# Approximate values from a learned model for possibly hypothetical materials

Crystal; Space group; Functional; Remark; Result
glassy Si0.65Al0.3Ti0.05O1.611N0.159; -; ML-r2SCAN; a learned potential made the glass; predicted band gap including tail states 2.8 eV
C14H15Cl2NS; P-1; ML-r2SCAN+rVV10; -; ΔEf -0.1 eV per atom